These calculated values have been blurred a little, so none is exact

At the approximate HSE06 level, the oxygen vacancy beside substitutional nitrogen on the oxygen sublattice in A-La2O3 (remark: a level of N_O–v_O may be missing) shows a binding energy (attraction positive) for N_O(0) + v_O(+2) → N_O–v_O(+2) of -0.27 eV.

At the approximate HSE06 level, a P atom occupying a Si site in beta-Si3N4 (P63/m) shows a +1/-1 level, VBM-referenced of 4.01 eV.

According to approximate HSE06, the Al monovacancy with the As monovacancy as its nearest neighbour in B3 AlAs has an energy of the +2/+1 transition below the conduction band bottom of 2.44 eV.

At the approximate HSE06 level, Al on the Si sublattice as a nearest neighbour of Ge substituting for Si in 4H-SiC (P63mc) shows a transition level above valence band (0/-1) of -0.18 eV.